Machine-learning estimates, not calculations

K(110)/MoC(10−10) by ML-r2SCAN+rVV10 (remark: this method has passed no lab check, and failed one on pairs that react) → work of separation W_sep 1.3 J/m^2
fcc Cu(110) covered by hexagonal Nb3Se4(11-20) by ML-r2SCAN+rVV10 → work of separation W_sep 1.3 J/m^2
hexagonal Nb4AlC3(0001) covered by monoclinic TaSe3(10-1) by ML-r2SCAN+rVV10 → work of separation W_sep 2.2 J/m^2
cubic CoCr2O4(111) covered by rocksaline MgMoN2(0001) by ML-r2SCAN+rVV10 → work of separation W_sep 1.9 J/m^2
tetragonal Cu2HgSiTe4(001) covered by cubic CaTe(100) by ML-r2SCAN+rVV10 → work of separation W_sep 0.6 J/m^2
β-Mo2N(101) covered by NaCl-type TbTe(100) by ML-r2SCAN+rVV10 → work of separation W_sep 2.5 J/m^2
P213 CoSi(111) on P-3m1 ZrTe2(0001) by ML-r2SCAN+rVV10 → work of separation W_sep 1.3 J/m^2
cubic TiIr3(111) covered by hexagonal Mg(0001) by ML-r2SCAN+rVV10 → work of separation W_sep 3.2 J/m^2
AlB2-type ThNi2(0001) covered by hexagonal WN(10-10) by ML-r2SCAN+rVV10 → work of separation W_sep 3.1 J/m^2
cubic Rb3AuO(110) covered by orthorhombic Sr2Ta2O7(010) by ML-r2SCAN+rVV10 → work of separation W_sep 0.5 J/m^2
hexagonal Ru(10-10) covered by cubic RuAl(100) by ML-r2SCAN+rVV10 → work of separation W_sep 5.5 J/m^2
tetragonal TmOI(001) covered by cubic BaZrO3(100) by ML-r2SCAN+rVV10 → work of separation W_sep 0.4 J/m^2
F-43m BeTe(110) on P41212 MgAs4(100) by ML-r2SCAN+rVV10 → work of separation W_sep 0.6 J/m^2
CsCl-type HoHg(100) covered by fcc Pd(100) by ML-r2SCAN+rVV10 → work of separation W_sep 4.5 J/m^2
skutterudite IrAs3(100) covered by cubic TiN(100) by ML-r2SCAN+rVV10 (remark: this method failed a lab check: work of separation) → work of separation W_sep 1.1 J/m^2
hexagonal YGa2(10-11) covered by 413 MAX phase AlTi4N3(0001) by ML-r2SCAN+rVV10 → work of separation W_sep 3.3 J/m^2
monoclinic LuNbO4(110) covered by tetragonal WB(001) by ML-r2SCAN+rVV10 (remark: this method failed a lab check: work of separation) → work of separation W_sep 1 J/m^2
cubic ZnAl2O4(110) covered by orthorhombic BiInO3(100) by ML-r2SCAN+rVV10 → work of separation W_sep 2.7 J/m^2
Im-3m Nb(110) on Cmcm SnSe(010) by ML-r2SCAN+rVV10 (remark: this method failed a lab check: work of separation) → work of separation W_sep 2.5 J/m^2
hexagonal LaSeF(10-12) covered by cubic La(111) by ML-r2SCAN+rVV10 (remark: this method failed a lab check: work of separation) → work of separation W_sep 1.4 J/m^2
orthorhombic La4O4Se3(100) covered by orthorhombic PdSi(101) by ML-r2SCAN+rVV10 (remark: this method failed a lab check: work of separation) → work of separation W_sep 0.7 J/m^2
Zn(0001)/IrO2(100) by ML-r2SCAN+rVV10 (remark: this method has passed no lab check, and failed one on pairs that react) → work of separation W_sep 2.5 J/m^2
β-BeO2H2(001) covered by orthorhombic Pd3S(001) by ML-r2SCAN+rVV10 (remark: this method failed a lab check: work of separation) → work of separation W_sep 0.7 J/m^2
L12 Ni3Si(111) covered by hexagonal Pt2B(0001) by ML-r2SCAN+rVV10 → work of separation W_sep 3.7 J/m^2
Pbam Ru5Si3(110) on Fm-3m RbBr(110) by ML-r2SCAN+rVV10 (remark: this method failed a lab check: work of separation) → work of separation W_sep 0.7 J/m^2
Ag(111) on BaF2(111) (fluorite structure) by ML-r2SCAN+rVV10 (remark: this method failed a lab check: a work of adhesion's change between two substrates) → work of separation W_sep 0.4 J/m^2
Pm-3m YZn(110) on Fm-3m LaS(100) by ML-r2SCAN+rVV10 → work of separation W_sep 1.2 J/m^2
rhombohedral SrCN2(01-12) covered by tetragonal Ba2PbO4(001) by ML-r2SCAN+rVV10 → work of separation W_sep 0.6 J/m^2
P63/mmc Dy(0001) on F-43m YPtSb(110) by ML-r2SCAN+rVV10 (remark: this method failed a lab check: work of separation) → work of separation W_sep 2.5 J/m^2
tetragonal SrTiN2(001) covered by D022 NbGa3(001) by ML-r2SCAN+rVV10 (remark: this method failed a lab check: work of separation) → work of separation W_sep 1.7 J/m^2
orthorhombic Pd7Se4(010) covered by WC-type ZrTe(10-11) by ML-r2SCAN+rVV10 → work of separation W_sep 2.8 J/m^2
CsCl-type SmRh(111) covered by rock-salt InTe(100) by ML-r2SCAN+rVV10 → work of separation W_sep 2 J/m^2